ML-DFT (r2SCAN) gives orthorhombic Sn3Sc5Sr10Ge12 in Imm2 an unscreened free-carrier plasma energy ħω_p of 1.49 eV.
ML-DFT (r2SCAN) predicts that tetragonal PtZn2Ru in P4mm has a reflectivity for light of wavelength 633 nm of 61.5 %.
ML-DFT (r2SCAN) predicts that NbRhAg in Imm2 has an absorptive part ε2 of the complex permittivity for 633 nm light of 25.1.
ML-r2SCAN+rVV10 gives tetragonal Zr13Si9Bi2As3 in I4/mmm a CIELAB lightness L* of 74.7.
ML-hybrid DFT (HSE06) gives orthorhombic SnIn2F6 in Fmmm a sub-bandgap reflectance of 0.082.
ML-DFT (r2SCAN) gives monoclinic Nb4Fe3Sc in P2 a K/μ of 3.07.
ML-DFT (r2SCAN) gives Y2AlSi in Amm2 a C_abs/V of a small sphere in water (700–1350 nm) of 7.11 μm²/μm³.
ML-r2SCAN+U shifted to the HSE06 gap gives Fe3OF6 in P1 an absorption coefficient at 589 nm from direct transitions of 0.1 per μm.
ML-r2SCAN+rVV10 gives Cr2Co2Te7 in R-3m a r.m.s. Fermi speed of 4.33 ×10⁵ m/s.
ML-DFT (r2SCAN) gives Sc4TaAl4Mo in I4mm a minimum plasma frequency of 2.08 eV.
ML-r2SCAN shifted to the HSE06 gap gives Ca2Hf2TiSn3O14 in Cc a n at 589 nm of 2.01.
ML-DFT (r2SCAN) predicts that tetragonal PdLa2BaO5 in P4/mbm has a largest phonon band gap of 128 cm⁻¹.
ML-r2SCAN shifted to the HSE06 gap gives GdTaO4 in P2 a Δn(589 nm) of 0.091.
ML-r2SCAN+rVV10 gives YB6 (111) (calcium hexaboride structure) with a Nb (110) overlayer an interfacial separation of 1.67 Å.
ML-r2SCAN+rVV10 shifted to the HSE06 gap gives NaBNH5 in Pbca an Abbe number of 48.8.
ML-r2SCAN+rVV10 gives a film of PrOCl (001) (P4/nmm) on As2Se3 (010) (P2_1/c) an interface dipole of 0.18 eV.
ML-r2SCAN+U gives monoclinic SnCoYO5 in P2_1/c a splitting between the lowest CB and the next like-spin CB of 0.00 eV.
ML-DFT (r2SCAN) predicts that orthorhombic EuSmRb2Se2S2O16 in C222 has an energy offset ΔE to the next same-spin valence band of 0.006 eV.
ML-DFT (r2SCAN) gives tetragonal Co2Mg4SrN4 in P4/ncc (at 300 K) a frequency at which the normalised accumulated lattice thermal conductivity reaches 50% of 62.9 cm⁻¹.
ML-DFT (r2SCAN) gives tetragonal MnTa8 in I4_1/a a predicted band-gap energy (incl. SOC) of 0.00 eV.
ML-DFT (r2SCAN) gives monoclinic AlSrF5 in P2_1/c an ionic dielectric constant of 5.2.
ML-DFT (r2SCAN) predicts that Cu2Mg4AlSi in R-3m has a universal anisotropy factor AU of 1.94.
ML-r2SCAN shifted to the HSE06 gap gives RbBa2VO5 in I4/mcm a predicted absorption onset relative to the band gap of 0.205 eV.
ML-DFT (r2SCAN) predicts that Na3ScNp2S6 in C2/m has a universal anisotropy factor AU of 0.53.